Output of a DFT surrogate for real and hypothetical materials:

ML-r²SCAN+rVV10 predicts that ScAgTe2 in P21/c has a phonon free energy at 600 K of -221 meV per atom.
ML-DFT-r2SCAN predicts that rhombohedral NdYN₂ in R-3m, No. 166 has a phonon free energy at 600 K of -92 meV per atom.
ML-r²SCAN+rVV10 gives monoclinic Li₂CsFr₂IBr₈ in P2₁/c, No. 14 a phonon free energy at 600 K of -259 meV per atom.
ML-DFT-r2SCAN predicts that tetragonal Ag₄TeS₅ in I4/m, No. 87 has a phonon free energy at 600 K of -197 meV per atom.
ML-DFT-r2SCAN gives orthorhombic Pb₃CaTe₄ in Cmmm, No. 65 a phonon free energy at 600 K of -272 meV per atom.
ML-r²SCAN+rVV10 predicts that monoclinic TiZr₃P₃Br₃N₉ in C2/c, No. 15 has a phonon free energy at 600 K of -30 meV per atom.
ML-DFT-r2SCAN gives CsPd2F5 in Imma a phonon free energy at 600 K of -135 meV per atom.
ML-DFT-r2SCAN gives tetragonal NiLaSb in I4₁md, No. 109 a phonon free energy at 600 K of -209 meV per atom.
ML-r²SCAN+U gives orthorhombic CrCuSr₄O₈ in Cmmm, No. 65 a phonon free energy at 600 K of -78 meV per atom.
ML-DFT-r2SCAN gives hexagonal Ca₃C₃Se in P-6m2, No. 187 a phonon free energy at 600 K of -77 meV per atom.
ML-DFT-r2SCAN gives orthorhombic Sc₂S₃ in Pbcn, No. 60 a phonon free energy at 600 K of -107 meV per atom.
ML-DFT-r2SCAN predicts that orthorhombic Ir₂Rh₃Fe₃ in Pmmm, No. 47 has a phonon free energy at 600 K of -146 meV per atom.